Predictions of a model fitted to DFT for materials that may not exist.

crystal & space group & system & theory & ionisation energy [eV] \\
\hline
MgSeO$_4$·H$_2$O & C2/c, monoclinic & (0 1 1) face, from the bulk band edges & ML-r2SCAN meta-GGA & 8.5 \\